Machine-learning estimates, not calculations

When VRh3(110) on RbSmO2(10-14) is calculated with ML-estimated r2SCAN+rVV10 (remark: this method failed a lab check: work of separation), the work of separation is 1.57 J m-2.
When the Ta(110)–W5Si3(101) (W5Si3 type) interface is calculated with ML-estimated r2SCAN+rVV10 (remark: this method has passed no lab check, and failed one on pairs that react), the work of separation is 4.75 J m-2.
We ran ML-estimated r2SCAN+rVV10 on NbGe2(10-10) on Mo5Ge3(100) and found that its work of separation is 2.66 J m-2.
We ran ML-estimated r2SCAN+rVV10 on Ti5Se4(100) on Ni3Se2(11-20) and found that its work of separation is 1.69 J m-2.
When WN(10-12) on Ti3AlN(110) is calculated with ML-estimated r2SCAN+rVV10, the work of separation is 5.31 J m-2.
When AgAlSe2(101) on AcOCl(001) is calculated with ML-estimated r2SCAN+rVV10, the work of separation is 0.36 J m-2.
When Sc3InN(100) on NdGa2(10-11) is calculated with ML-estimated r2SCAN+rVV10, the work of separation is 2.07 J m-2.
We ran ML-estimated r2SCAN+rVV10 on YGe(001) on CoSi2(110) and found that its work of separation is 2.42 J m-2.
We ran ML-estimated r2SCAN+rVV10 on Fe4N(110) on AlSb(110) (remark: this method failed a lab check: work of separation) and found that its work of separation is 1.8 J m-2.
We ran ML-estimated r2SCAN+rVV10 on LaMg(110) on Co2MnGa(110) and found that its work of separation is 2.91 J m-2.
We ran ML-estimated r2SCAN+rVV10 on PrN(100) on tetragonal BaTiO3(100) and found that its work of separation is 1.5 J m-2.
We ran ML-estimated r2SCAN+rVV10 on Ni3Ge(110) on InF3(0001) (remark: this method failed a lab check: work of separation) and found that its work of separation is 1.32 J m-2.